delta-Gd6UO12 by ML-r²SCAN, quasi-harmonic to first order -> average linear CTE at room temperature (r2SCAN) 8 ppm/K
Ti3C2Cl2/monolayer SnSe junction by ML-r²SCAN+rVV10 with HSE06 band edges (remark: this method failed a lab check) -> E_c − E_F at the interface 1.3 eV
ScPd3/ZnO(10-10) Schottky junction by ML-r²SCAN with HSE06 band edges (remark: this method failed a lab check) -> E_c − E_F at the interface -0.3 eV
Mo(110)/monolayer MoSi2N4 junction by ML-r²SCAN+rVV10 with HSE06 band edges (remark: this method failed a lab check) -> E_c − E_F at the interface 0.0 eV
monoclinic Cd3Ga4Te8Au2Se4 in Cc by ML-HSEsol (remark: without LO-TO splitting) -> highest-frequency Γ mode without LO–TO splitting 242 cm-1
I4_1/amd Sn(101)/Ia-3d Y3Al5O12(110) stack by ML-r²SCAN+rVV10 (remark: this method failed a lab check) -> W_sep 1.2 J/m2
orthorhombic Sr3RuO5 in Immm by ML-DFT (r2SCAN) -> shear modulus 62 GPa
monoclinic Be2Sn2As3P in C2 by ML-r²SCANh (remark: without LO-TO splitting) -> highest-frequency Γ mode without LO–TO splitting 564 cm-1